Properties predicted by machine learning for possibly hypothetical materials (not first-principles results).

* Mg3O14Ru4Sr3 in P1: ML-r2SCAN meta-GGA shear modulus 59 GPa